# Learned estimates of DFT results for real and hypothetical materials

At the ML-r2SCAN+rVV10 with HSE06 band edges level, monoclinic HfZrO4 (001) [ferroelectric hafnia (100)]/cubic BaSnO3 (100) shows a valence offset (film less substrate) of -0.42 eV.
At the ML-HSE06 level, Gd2FePb2O14Te2 (space group #15) shows an electronic permittivity of 4.53.
According to ML-HSE06, Te16H17NO4 (space group #34) has a predicted band gap of 1.11 eV.
At the ML-r2SCAN+rVV10 with HSE06 band edges level, TiN (001) on a LiYF4 (101) (scheelite structure) substrate shows an electron barrier of 2.59 eV.